According to ML-r²SCAN, Al4SnMn5 [P63/mmc, hexagonal] has a predicted bandgap of 0.00 eV.
According to ML-r²SCAN, Ca-doped Ni at 500 K has a grain-boundary segregation free energy ΔG_seg of -1.63 eV.
At the ML-r2SCAN+rVV10 level, trigonal Rb2PtC2 (10-10) covered by orthorhombic perovskite BaTiO3 (010) (remark: this method failed a lab check) shows a work of separation of 0.43 J m⁻².
According to ML-r²SCAN, amorphous Zn75Mg15Al10 oxide (remark: a learned potential made the glass) has a static relative permittivity of 11.2.
At the ML-r²SCAN level, the (114) facet of SCu2 [I41/amd, tetragonal] shows a workfunction of 5.07 eV.
According to ML-r²SCAN, Gd4PSe3 [R-3m, rhombohedral] has a bulk modulus K of 80 GPa.
At the ML-r²SCAN level, BaHgS2 [P21212, orthorhombic] shows a formation energy from the elements of -1.35 eV atom⁻¹.
According to ML-r2SCAN+rVV10 with HSE06 band edges, Fm-3m LiF(100) on I4/m Ba2CaWO6(112) has a valence band lineup (LiF measured from Ba2CaWO6) of -2.84 eV.
At the ML-r2SCAN with HSE06 band edges level, the S vacancy (V_S) in BaRhBS4 [C2/m, monoclinic] (at the defect's most favorable μ limit) (remark: further charges may be stable) shows a midgap formation energy of 1.74 eV.
At the ML-r2SCAN+rVV10 level, Bi (0001)/molybdenum disilicide-type WSi2 (101) (remark: this method failed a lab check) shows a work of separation of 0.96 J m⁻².
At the ML-r2SCAN+D4 level, the (1-10) facet of Si18O2F10 [P-1, triclinic] shows a γ_surf of 0.55 J m⁻².
At the ML-r2SCAN+rVV10 with HSE06 band edges level, Si on Cu's site in Na4Li7Cu3SiTe9 [C2221] (remark: further charges may be stable) shows an E(0/−) - E_VBM of 1.38 eV.